# Machine-learning estimates for real and hypothetical materials (not calculations)

Within ML-r2SCAN with HSE06's shift, amorphous HfO₂-Na₂O (molar ratio 88.9:11.1) (remark: a learned potential made the glass; this method failed a lab check) is found to have a predicted Tauc gap of 5.53 eV. amorphous Ta₂O₅-ZrO₂ (molar ratio 44.9:55.1) was studied in ML-r2SCAN with HSE06's shift (remark: a learned potential made the glass; this method failed a lab check), where its predicted Tauc gap equals 4.75 eV. amorphous La56Nb24Ge20 oxide was studied in ML-r2SCAN with HSE06's shift (remark: a learned potential made the glass; this method failed a lab check), where its predicted Tauc gap equals 4.80 eV. Within ML-r2SCAN with HSE06's shift, amorphous As36Sb24Te40 (remark: a learned potential made the glass; this method failed a lab check) is found to have a predicted Tauc gap of 0.58 eV. amorphous S₅₅Se₂₂Ti₁₉As₄ was studied in ML-r2SCAN with HSE06's shift (remark: a learned potential made the glass; this method failed a lab check), where its predicted Tauc gap equals 1.61 eV. Within ML-r2SCAN with HSE06's shift, amorphous HfO₂-La₂O₃-ZrO₂ (molar ratio 57.3:22:20.7) (remark: a learned potential made the glass; this method failed a lab check) is found to have a predicted Tauc gap of 5.35 eV. Within ML-r2SCAN with HSE06's shift, amorphous Si₀.₆₄B₀.₂₁Mg₀.₀₉Ca₀.₀₆O₀.₆₂N₀.₇₅ (remark: a learned potential made the glass; this method failed a lab check) is found to have a predicted Tauc gap of 4.98 eV. Within ML-r2SCAN with HSE06's shift, amorphous Sc₂O₃-HfO₂-Al₂O₃ (molar ratio 33.8:49.6:16.5) (remark: a learned potential made the glass; this method failed a lab check) is found to have a predicted Tauc gap of 5.55 eV. Within ML-r2SCAN with HSE06's shift, amorphous La48Cu26Ge21Si5 oxide (remark: a learned potential made the glass; this method failed a lab check) is found to have a predicted Tauc gap of 4.32 eV. Within ML-r2SCAN with HSE06's shift, amorphous Si78Ta15Sc7 oxide (remark: a learned potential made the glass; this method failed a lab check) is found to have a predicted Tauc gap of 5.58 eV. Within ML-r2SCAN with HSE06's shift, amorphous HfO₁.₆₃N₀.₂₄ (remark: a learned potential made the glass; this method failed a lab check) is found to have a predicted Tauc gap of 4.21 eV. amorphous HfO₂-ZrO₂-TiO₂-La₂O₃ (molar ratio 50.3:30.4:14.7:4.7) was studied in ML-r2SCAN with HSE06's shift (remark: a learned potential made the glass; this method failed a lab check), where its predicted Tauc gap equals 4.48 eV. Within ML-r2SCAN with HSE06's shift, amorphous HfO₂-Nb₂O₅-La₂O₃-TiO₂ (molar ratio 54.9:21.6:9.2:14.4) (remark: a learned potential made the glass; this method failed a lab check) is found to have a predicted Tauc gap of 4.36 eV. amorphous Ta₂O₅-Sc₂O₃-HfO₂-Al₂O₃ (molar ratio 42.6:22.6:26.1:8.7) was studied in ML-r2SCAN with HSE06's shift (remark: a learned potential made the glass; this method failed a lab check), where its predicted Tauc gap equals 4.88 eV. amorphous Y₄₉Al₃₁Se₂₀ was studied in ML-r2SCAN with HSE06's shift (remark: a learned potential made the glass; this method failed a lab check), where its predicted Tauc gap equals 2.50 eV. amorphous Si₀.₃₇Hf₀.₃₆Al₀.₂₇O₁.₃₃N₀.₃₅ was studied in ML-r2SCAN with HSE06's shift (remark: a learned potential made the glass; this method failed a lab check), where its predicted Tauc gap equals 4.61 eV.